{"compound": "PbAlF5", "space_group": "I4/m", "system": "(001) surface, from the bulk band edges", "method": "ML-DFT-r2SCAN", "ionization potential [eV]": 8.1}
{"compound": "PoZn3", "space_group": "Pnma", "system": "(101) face", "method": "ML-DFT-r2SCAN", "work function Φ [eV]": 4.2}
{"compound": "BaGa2Ge2O8", "space_group": "P21/c", "system": "K on the Ba site (K_{Ba})", "method": "ML-r2SCAN with HSE06 band edges", "remark": "further charges may be stable", "charge-state transition level (0/−) referenced to the VBM [eV]": 1.6}
{"compound": "silver gallate", "space_group": "I-42d", "system": "one silver and one gallium atom with their lattice sites swapped, charge: 0", "method": "ML-DFT-r2SCAN", "formation energy of a close antisite pair [eV]": 2.5}
{"compound": "C in Co at 650 K", "method": "ML-DFT-r2SCAN", "ΔG_seg at grain boundaries [eV]": -0.7}
{"compound": "ordered Sn0.5Si0.5Pt", "space_group": "Cmcm", "system": "(110) face", "method": "ML-DFT-r2SCAN", "work function Φ [eV]": 4.6}
{"compound": "NaFeGeO4", "space_group": "Pnma", "system": "O vacancy (V_{O}) diffusion, ion charge: -2, path: the easiest", "method": "ML-r2SCAN on a learned potential's paths", "migration energy barrier [eV]": 0.8}
{"compound": "RbNa2YHo2Cr2O12", "space_group": "C2/c", "method": "ML-DFT-r2SCAN", "electron band mass [mₑ]": 9}
{"compound": "Sr4Al3In4Ga21", "space_group": "I4/mmm", "method": "ML-DFT-r2SCAN", "incompressibility [GPa]": 55}
{"compound": "KLi12MgTlSnO12", "space_group": "R3c", "method": "ML-DFT-r2SCAN", "hole effective mass mh* [mₑ]": 4}
{"compound": "amorphous SiO2/HfO2 with an oxide layer of 50% B and 50% Ti", "method": "ML-DFT-r2SCAN", "remark": "a learned potential made the glass; this method failed a lab check; the HfO2 is largely crystalline", "Vth change [V]": -0.11}
{"compound": "Na2HfGeSe4", "space_group": "P2/m", "system": "(101) face", "method": "ML-r2SCAN+rVV10", "surface energy γ [J m⁻²]": 0.4}